Estimated by a model fitted to DFT

- La(111)/α-cristobalite-type SiO₂(111) interface: ML-predicted r²SCAN+rVV10 (remark: this method failed a lab check: a work of adhesion's change between two substrates) work of separation (WoS) 1.76 J/m²
- tetragonal Sr₂Nb₅O₉(001) deposited on B1 NaI(100): ML-predicted r²SCAN+rVV10 (remark: this method failed a lab check: work of separation) work of interfacial separation 0.6 J/m²